Estimates, from a fitted model

For each compound: ML-estimated forbidden gap [eV]; ML-estimated static dielectric constant
BSi2O2, 2.40, 7.5
Sb0.2Bi0.8SeI, 1.35, 43.8
cubic zinc gallium aluminum sulfide Zn0.714Ga0.193Al0.002S (F-43m, cubic), 3.44, 8.8
Li0.8N0.2SiB6, 2.28, 11.8
CsSn0.82Te0.18Cl3, 2.14, 12.3
Bi0.04Te0.06Pb0.98Se0.931S0.049, 0.25, 276
O12SmSr7, 4.02, 14.8
MnH5C5Cl3, 3.78, 4.37